Estimates for ideal, clean interfaces

1. erbium(0001) with an iridium oxide (101) overlayer: ML-estimated r2SCAN+rVV10 work per unit area to separate the interface into two free surfaces 5.79 J/m^2